ML estimates for known or invented materials (not simulated directly).

P63/mmc Pr(0001) on F-43m BAs(110), fit 3
functional: ML-r2SCAN+rVV10 with HSE06 band edges
remark: this method failed a lab check; 4f levels left out
n-type SBH: 1.35 eV

cubic Al(111) on top of cubic Rb<sub>2</sub>PbCl<sub>6</sub>(111)
functional: ML-r2SCAN+rVV10 with HSE06 band edges
remark: this method failed a lab check
n-type SBH: -0.29 eV

cubic YB<sub>12</sub>(110) on top of monoclinic Ta<sub>2</sub>O<sub>5</sub>(110), lattice match 3
functional: ML-r2SCAN+rVV10 with HSE06 band edges
remark: this method failed a lab check
n-type SBH: 0.83 eV

cubic VIr<sub>3</sub>(100) on top of monoclinic BiVO<sub>4</sub>(010)
functional: ML-r2SCAN+rVV10 with HSE06 band edges
remark: this method failed a lab check
n-type SBH: 0.45 eV

trigonal Ta<sub>2</sub>C(0001) on top of rhombohedral CuGaO<sub>2</sub>(01-12)
functional: ML-r2SCAN+rVV10 with HSE06 band edges
remark: this method failed a lab check
n-type SBH: 0.81 eV

I4/mmm Y2BiO2(001) on P-4m2 InGaP2(100) [zincblende (110)]
functional: ML-r2SCAN+rVV10 with HSE06 band edges
remark: this method failed a lab check
n-type SBH: 0.89 eV

cubic YSb(100) on top of TiO<sub>2</sub>(100) [P4<sub>2</sub>/mnm]
functional: ML-r2SCAN+rVV10 with HSE06 band edges
remark: this method failed a lab check
n-type SBH: 0.42 eV

hexagonal Pm(0001) on top of cubic MnO(100)
functional: ML-r2SCAN+rVV10 with HSE06 band edges
remark: this method failed a lab check; 4f levels left out
n-type SBH: 0.73 eV

Pm-3m AuZn(111) on Pnma Ca2Sn(001)
functional: ML-r2SCAN+rVV10 with HSE06 band edges
remark: this method failed a lab check
n-type SBH: 0.52 eV

P6422 TaSi2(10-10) on Fm-3m Li2Te(111)
functional: ML-r2SCAN+rVV10 with HSE06 band edges
remark: this method failed a lab check
n-type SBH: 1.19 eV

tetragonal WSi<sub>2</sub>(001) on top of Ca<sub>3</sub>SbN(001) [Pnma], lattice match 2
functional: ML-r2SCAN+rVV10 with HSE06 band edges
remark: this method failed a lab check
n-type SBH: 1.16 eV

tetragonal MoSi<sub>2</sub>(001) on top of rhombohedral AlF<sub>3</sub>(01-12)
functional: ML-r2SCAN+rVV10 with HSE06 band edges
remark: this method failed a lab check
n-type SBH: 2.66 eV

Fm-3m Au(110) on P63mc InN(10-10)
functional: ML-r2SCAN+rVV10 with HSE06 band edges
remark: this method failed a lab check
n-type SBH: -0.46 eV

tetragonal TiAlN<sub>2</sub>(001) [rock salt (100)] on top of cubic SrTe(100)
functional: ML-r2SCAN+rVV10 with HSE06 band edges
remark: this method failed a lab check
n-type SBH: 0.00 eV

hexagonal Cd(0001) on top of cubic Rb<sub>2</sub>O(100)
functional: ML-r2SCAN+rVV10 with HSE06 band edges
remark: this method failed a lab check
n-type SBH: 2.18 eV

cubic Th(110) on top of hexagonal SrAs(10-10), lattice match 2
functional: ML-r2SCAN+rVV10 with HSE06 band edges
remark: this method failed a lab check
n-type SBH: -0.17 eV

I4/m Ti5Se4(110) on I41/amd HfSiO4(101)
functional: ML-r2SCAN+rVV10 with HSE06 band edges
remark: this method failed a lab check
n-type SBH: 3.12 eV

cubic Bi<sub>2</sub>Ir<sub>2</sub>O<sub>7</sub>(100) on top of trigonal AgScSe<sub>2</sub>(10-14)
functional: ML-r2SCAN+rVV10 with HSE06 band edges
remark: this method failed a lab check
n-type SBH: 0.95 eV

hexagonal Lu(0001) on top of cubic BN(100)
functional: ML-r2SCAN+rVV10 with HSE06 band edges
remark: this method failed a lab check
n-type SBH: 2.79 eV

orthorhombic RuB<sub>2</sub>(110) on top of rhombohedral SrCN<sub>2</sub>(01-12)
functional: ML-r2SCAN+rVV10 with HSE06 band edges
remark: this method failed a lab check
n-type SBH: 1.97 eV

I4/mcm Fe2B(001) on C2/c Y2MoO6(110)
functional: ML-r2SCAN+rVV10 with HSE06 band edges
remark: this method failed a lab check
n-type SBH: 0.47 eV

trigonal ZrTe<sub>2</sub>(0001) on top of rhombohedral Sb<sub>2</sub>Te<sub>2</sub>Se(0001)
functional: ML-r2SCAN+rVV10 with HSE06 band edges
remark: this method failed a lab check
n-type SBH: 0.23 eV

hexagonal Pd<sub>2</sub>Si(10-10) on top of cubic RuGe(100)
functional: ML-r2SCAN+rVV10 with HSE06 band edges
remark: this method failed a lab check
n-type SBH: 0.33 eV

P63/mmc Mg(0001) on R3m BaTiO3(11-20)
functional: ML-r2SCAN+rVV10 with HSE06 band edges
remark: this method failed a lab check
n-type SBH: 0.21 eV